| formula | method | remark | Schottky barrier Φn [eV] |
|---|---|---|---|
| TiRu/c-BN(001) Schottky contact | ML-r²SCAN with HSE06 band edges | this method failed a lab check | 3.27 |